Formula & Theory & Remark & Density [g/cc] \\
\hline
non-crystalline Co77Si12B11 & ML-DFT (r2SCAN) & a learned potential made the glass & 8.0 \\
amorphous Ge86Al14 oxide & ML-r²SCAN+rVV10 & a learned potential made the glass & 3.6 \\
(GeO2)0.766(WO3)0.17(P2O5)0.064 glass & ML-r²SCAN+rVV10 & a learned potential made the glass & 3.9 \\
Zr7Si9As20Se64 glass & ML-r²SCAN+rVV10 & a learned potential made the glass & 4.1 \\